Machine-learning estimates, not calculations

ML-estimated r2SCAN+rVV10 gives cubic ScSe(100) grown on cubic HfN(100) a work of separation of 0.89 J/m². ML-estimated r2SCAN+rVV10 predicts that hexagonal WB2(0001) grown on cubic La(100) has a work of separation of 3.52 J/m².